## La3AgIn2Te8 (I-42d), (114) surface, from the bulk band edges
ML-r2SCAN+rVV10 results
ionization potential: 5.2 eV